formula & space group & system & theory & remark & result \\
\hline
interface of In$_{0.1875}$Ga$_{0.8125}$As$_{0.25}$P$_{0.75}$ with Al$_{0.6875}$Ga$_{0.3125}$As$_{0.4375}$P$_{0.5625}$ grown on Si$_{0.75}$Ge$_{0.25}$(001) & - & - & ML-HSE06 + SOC & this method failed a lab check & electron barrier from the first layer into the second -0.2 eV \\
interface of Si$_{0.6875}$Ge$_{0.3125}$ with In$_{0.75}$Al$_{0.125}$Ga$_{0.125}$As$_{0.875}$P$_{0.125}$ grown on InP(001) & - & - & ML-HSE06 + SOC & this method failed a lab check & electron barrier from the first layer into the second 0.1 eV \\
strontium silver germanide SrAg$_{4}$Ge$_{2}$ & Cmmm & (1 1 0)-oriented surface & ML-r2SCAN & - & work function 3.2 eV \\
ZrPdAuZn & Pmm2 & - & ML-r2SCAN & - & plasma frequency 4.6 eV \\